Surrogate-model predictions for real and hypothetical materials (not first-principles results):

Calculations on HfSi2 on top of SiGe(001) with ML-r²SCAN with HSE06 band edges (remark: this method failed a lab check) yield an electron barrier height of 0.59 eV.
With ML-r²SCAN with HSE06 band edges, we obtain for Ta5Sb4 on top of ZnO(10-10) (remark: this method failed a lab check) an electron barrier height of -0.14 eV.
Calculations on Zr2Ag on top of ZnTe(001) with ML-r²SCAN with HSE06 band edges (remark: this method failed a lab check) yield an electron barrier height of 1.01 eV.
With ML-r²SCAN with HSE06 band edges, we obtain for Y2Au on AlN(000-1) (remark: this method failed a lab check) an electron barrier height of 2.06 eV.
Calculations on Ni4B3 on top of ZnO(0001) with ML-r²SCAN with HSE06 band edges (remark: this method failed a lab check) yield an electron barrier height of -0.31 eV.
Calculations on V3Ir on ZnS(001) with ML-r²SCAN with HSE06 band edges (remark: this method failed a lab check) yield an electron barrier height of 1.20 eV.
Calculations on Ni2B on top of AlAs(001) with ML-r²SCAN with HSE06 band edges (remark: this method failed a lab check) yield an electron barrier height of 0.95 eV.
Calculations on YRh2 on InP(110) with ML-r²SCAN with HSE06 band edges (remark: this method failed a lab check) yield an electron barrier height of 0.21 eV.